Estimates for ideal, clean interfaces

| Compound | Theory | Remark | W_sep [J/m2] |
|---|---|---|---|
| Pm-3m BaMoO3(100) on Fm-3m NaBr(110) | ML-predicted r2SCAN+rVV10 | this method failed a lab check: work of separation | 0.9 |
| Cmcm ScSi(001) on P-31m Ta2N(10-10) | ML-predicted r2SCAN+rVV10 | - | 3.2 |
| RuAl(110) on TaSi2(11−21) (C40 structure) | ML-predicted r2SCAN+rVV10 | this method has passed no lab check, and failed one on pairs that react | 4 |
| VB(010)/Cu3VS4(110) interface | ML-predicted r2SCAN+rVV10 | this method failed a lab check: work of separation | 2.6 |
| YPt2(100)/TiN(100) interface | ML-predicted r2SCAN+rVV10 | - | 1.9 |
| Y2C3(110)/ScAl3(110) interface | ML-predicted r2SCAN+rVV10 | - | 2.4 |
| Zr3Al3C5(0001)/Co2MnSi(111) interface | ML-predicted r2SCAN+rVV10 | - | 3.4 |
| FeNi(001)/YMg(100) interface | ML-predicted r2SCAN+rVV10 | - | 2.8 |
| Pm-3m TaIr3(110) on Pm-3n V3Sb(110) | ML-predicted r2SCAN+rVV10 | - | 6.8 |
| I4/mcm Cr5B3(101) on P4/nmm ZrS(001) | ML-predicted r2SCAN+rVV10 | - | 2.3 |
| Pd(110)/trigonal GeO2(10-11) interface | ML-predicted r2SCAN+rVV10 | this method failed a lab check: work of separation | 1.9 |
| Fm-3m Co2MnGe(110) on Pnma SrZnO2(100) | ML-predicted r2SCAN+rVV10 | this method failed a lab check: work of separation | 1.3 |